Rough figures, taken from calculations and perturbed at random

4H-SiC (P63mc), Ge replacing a Si atom next to a C vacancy by approximate HSE06 => ε(0/-1) − E_V 2.9 eV
wurtzite GaN (P63mc), one C atom in place of a host Ga atom directly beside F occupying one N site by approximate HSE06 => binding energy of the +3 complex 1.16 eV
θ-Al2O3, Hf_Al-V_Al complex by approximate HSE06 => charge-neutral pair binding energy 5.35 eV
diamond (C), substitutional P on the C site in the first coordination shell of P occupying one C site by approximate HSE06 (remark: P_C–P_C(-1) has rearranged away from the named sites; the host may rearrange around P_C–P_C(-1)) => energy gain upon P_C(0) + P_C(0) + e⁻ → P_C–P_C(-1) 2.84 eV
polar orthorhombic HfO2, La on the Hf site next to Mg at a Hf site by approximate HSE06 (remark: the host may rearrange around La_Hf–Mg_Hf(+1)) => location of ε(+1/0) above the valence band edge 0.49 eV